Estimates, from a fitted model

For each compound: ML-estimated relative permittivity; ML-estimated thermal conductivity [W/(m K)]; ML-estimated volume modulus [GPa]
FeMnF5 | 8.3 2.88 52
BiCo2Zr2CsO8 | 24.2 1.58 89
orthorhombic WV2Cs2O9 (space group Pbca, #61) | 12.8 1.24 41.3
AgTa0.29Nb0.71O3 | 300 1.42 151
BeTlBr3 | 10.5 0.438 14.8
orthorhombic HP2O5 (space group Pmmn, #59) | 4.81 3.43 25.9
YbB3O6 | 8.7 8.1 132
BiTiTaO6 | 106 1.62 127
Nb2Ba3H2O9 | 19.9 1.59 65
CaAsO2Br (space group I4/mmm) | 10.7 1.80 41.3
MnIn2CuO6 | 21.8 3.37 184
Ba2LaNbS6 | 36.1 0.73 59
cubic Hg0.9Mg0.1Te (space group F-43m, #216) | 20.0 0.86 42.1
Gd2CuMnO6 | 19.1 2.66 162
CuSn(GaO3)2 | 11.9 5.1 155
Al0.8B0.2GaO3 | 9.3 4.16 162
CaCo0.92Al0.16Ge0.192Si1.728O6 | 8.6 3.26 123
GeLi2O6W | 17.8 3.44 104
Zr7O13 | 20.7 8.6 175
NbTiHoSe6 | 31.1 1.36 50.1
Co6.66Mg0.28Ti2.4Zr1.6O16 | 20.7 3.07 172
trigonal RuNaSe2O8 (space group P-3m1, #164) | 8.5 2.38 33.7
NbTiHoO6 | 25.6 2.14 158
Ga2Ni2TiO7 | 14.7 3.38 184
Si3Y4O12 | 9.3 4.83 141
monoclinic SbIn3O6 (space group C2, #5) | 17.5 2.65 131
CoMnCe2O6 | 20.0 2.76 162
Be2Ca3Te3C3O20 | 8.9 2.34 77
Bi0.06Y0.94VO4 (space group I41/amd) | 11.4 8.2 132
W3ReTaErO15 | 18.0 1.84 105
ErCs3P2O8 | 9.2 1.27 48.1
Ba1.2Ca0.8InNbLa0.036O6.054 | 30.5 2.12 144